Estimated by a model fitted to DFT

Compound, Functional, Remark, Interfacial work of separation [J/m2]
Fm-3m Pd(111) on Pnnm In4Se3(010), ML-predicted r2SCAN+rVV10, this method failed a lab check: work of separation, 1.6
hexagonal TaSi₂ (0001) on hexagonal Be (0001), ML-predicted r2SCAN+rVV10, -, 3.1
cubic PbS (100) on orthorhombic InOF (101), ML-predicted r2SCAN+rVV10, -, 0.5
orthorhombic ZnSb (100) on tetragonal Cu₂CdSnS₄ (001), ML-predicted r2SCAN+rVV10, -, 0.4
orthorhombic TiSi (110) on trigonal La₂O₂S (011̄1), ML-predicted r2SCAN+rVV10, this method failed a lab check: work of separation, 1.2
tetragonal Cu₂ZnGeS₄ (110) on trigonal BaMg₂P₂ (0001), ML-predicted r2SCAN+rVV10, -, 0.9
CrB-type TaB (001) on rhombohedral Y₆WO₁₂ (101̄1), ML-predicted r2SCAN+rVV10, this method failed a lab check: work of separation, 2.7
M'-GdTaO₄ (001) on cubic ZnS (100), ML-predicted r2SCAN+rVV10, -, 1.3
tetragonal PtS (112) on monoclinic Te₂O₅ (100), ML-predicted r2SCAN+rVV10, -, 1.4
cubic Pd₃Sn (111) on cubic SiGe (110), ML-predicted r2SCAN+rVV10, this method failed a lab check: work of separation, 2.4
orthorhombic Pt₂Ge₃ (100) on cubic PbSe (110), ML-predicted r2SCAN+rVV10, this method failed a lab check: work of separation, 1.2
β-Mo₂N (101) on orthorhombic Ca₂Sn (100), ML-predicted r2SCAN+rVV10, this method failed a lab check: work of separation, 2.2
Pmmn CuTe(001) on F-43m SiC(111)B, ML-predicted r2SCAN+rVV10, this method failed a lab check: work of separation, 0.7
L12 NbRh₃ (111) on hexagonal LiPd (0001), ML-predicted r2SCAN+rVV10, -, 3.7
P4/mmm TiAl(101) on R-3m B(01-12), ML-predicted r2SCAN+rVV10, this method failed a lab check: work of separation, 3.9
WC-type MoP (0001) on hexagonal MoS₂ (0001), ML-predicted r2SCAN+rVV10, this method failed a lab check: work of separation, 2.4
Pt (111) in contact with Ta₂Si (112) (CuAl2 structure), ML-predicted r2SCAN+rVV10, "this method has passed no lab check, and failed one on pairs that react", 4.9
α-Ti₃SiC₂ (0001) on rock-salt NdN (100), ML-predicted r2SCAN+rVV10, this method failed a lab check: work of separation, 2.5
I41/amd Mo2N(001) on Fm-3m Ar(100), ML-predicted r2SCAN+rVV10, this method failed a lab check: work of separation, 0.3
cubic TiC (100) on rhombohedral NaTlO₂ (101̄4), ML-predicted r2SCAN+rVV10, this method failed a lab check: work of separation, 0.8
cubic ZrO₂ (110) on orthorhombic InOF (101), ML-predicted r2SCAN+rVV10, -, 1.7
L10 MnPt (110) on rock-salt KI (100), ML-predicted r2SCAN+rVV10, this method failed a lab check: work of separation, 0.5
trigonal Ta₂C (101̄0) on orthorhombic W₂C (010), ML-predicted r2SCAN+rVV10, -, 5.8
monoclinic Ni₅Ge₃ (100) on cubic Sc₃InN (110), ML-predicted r2SCAN+rVV10, -, 3
tetragonal Sn (100) on orthorhombic Cu₂CdGeS₄ (010), ML-predicted r2SCAN+rVV10, this method failed a lab check: work of separation, 0.4
I4/mcm Ta2Ni(211) on Fm-3m Co2MnSi(111), ML-predicted r2SCAN+rVV10, -, 5.2
bcc Mo (110) on fcc Al (111), ML-predicted r2SCAN+rVV10, -, 4.3
orthorhombic YSi (001) on L10 NbIr (101), ML-predicted r2SCAN+rVV10, -, 2.8
bcc Mo (100) on trigonal Ge₂Sb₂Te₅ (0001), ML-predicted r2SCAN+rVV10, this method failed a lab check: work of separation, 2.7
C2/m NbSb2(10-1) on P2/c MgWO4(110), ML-predicted r2SCAN+rVV10, this method failed a lab check: work of separation, 0.6
cubic TaIr₃ (100) on hexagonal Cr₂AlC (0001), ML-predicted r2SCAN+rVV10, -, 5.9
trigonal BaMg₂As₂ (0001) on α-Mg₃Sb₂ (0001), ML-predicted r2SCAN+rVV10, -, 1.5